trigonal Au4Cu4Sr5 [P3121]
functional: ML-r²SCAN
incompressibility: 48 GPa

triclinic I6PdSe2 [P-1]
functional: ML-r2SCAN+rVV10
conduction-band effective mass: 0.9 m₀

non-crystalline W69Co31
functional: ML-r²SCAN
remark: a learned potential made the glass
material density: 16.5 g/cm³

monoclinic Ca3Cu2O14Si4 [C2/c], point defect Si_i, at the chemical potential limit most favorable to the defect
functional: ML-r2SCAN+rVV10 with HSE06 band edges
remark: further charges may be stable
formation energy with the Fermi level at midgap: 4.7 eV

CdFeAlO4 [Imma]
functional: ML-r²SCAN
remark: without LO-TO splitting
top zone-centre optical mode: 702 cm⁻¹

Fm-3m SrCl2(111) on F-43m ZnSe(100)
functional: ML-r2SCAN+rVV10
remark: this method failed a lab check
work of separation: 0.4 J m⁻²

PtGeSe (100) covered by HfN (100), coincidence cell 2
functional: ML-r2SCAN+rVV10 with HSE06 band edges
remark: this method failed a lab check
n-SBH: 0.4 eV

Sc6As2P3Se [C2/m]
functional: ML-r²SCAN
E_form: -1.7 eV/atom

amorphous Si86N14 oxynitride with 71% N
functional: ML-r2SCAN+rVV10
remark: a learned potential made the glass
Young's modulus: 218 GPa

hexagonal Na2O4SbTa [P63/m]
functional: ML-HSE
predicted energy gap: 1.5 eV

orthorhombic BC40Sn38Ta [Pmm2]
functional: ML-r2SCAN+rVV10
incompressibility: 143 GPa

monolayer MoS2 on W(110)
functional: ML-r2SCAN+rVV10 with HSE06 band edges
remark: this method failed a lab check
n-SBH: 0.8 eV

amorphous Hf56Sc32Ta12 oxynitride with 31% N
functional: ML-r2SCAN+rVV10
remark: a learned potential made the glass
Young's modulus: 153 GPa

Al (111) bonded to NbN (001) (rock salt type)
functional: ML-r2SCAN+rVV10
remark: this method failed a lab check
work of separation: 1.7 J m⁻²

NdIrZn5 [P4/mmm]
functional: ML-r²SCAN
bulk resistivity at room temperature: 24 μΩ·cm

tetragonal Ba2O4Pb [I4/mmm], point defect N_O
functional: ML-HSE
remark: further charges may be stable
acceptor level (0/-) above E_v: 1.7 eV

cubic Ba2ClN [Fd-3m], point defect N_Cl
functional: ML-DD-RSH-CAM
remark: further charges may be stable
acceptor level (0/-) above E_v: 1.5 eV

Ga28Ge6S66 glass
functional: ML-r2SCAN+rVV10
remark: a learned potential made the glass
material density: 3.1 g/cm³

Pd (111) bonded to Ta2Si (101) (CuAl2 type)
functional: ML-r2SCAN+rVV10
remark: this method failed a lab check
work of separation: 4.9 J m⁻²

tetragonal Al2HfRh4Ti [P4/mmm]
functional: ML-r²SCAN
Drude plasma frequency: 3.9 eV

monoclinic Eu2S4Si [P21/m], (11-2) facet
functional: ML-r2SCAN+rVV10
ionization energy: 3.0 eV

GdSi on top of AlN (0001)
functional: ML-r²SCAN
interface energy per unit area: 1.7 J m⁻²

Cu2CdSnS4 (001) covered by NbP (001)
functional: ML-r2SCAN+rVV10 with HSE06 band edges
remark: this method failed a lab check
n-SBH: 0.4 eV

RaMnH9 [P63/mmc], temperature: 300
functional: ML-r²SCAN
κ_L (avg., isotopically pure, 300 K, r2SCAN-BTE): 3 W/(m K)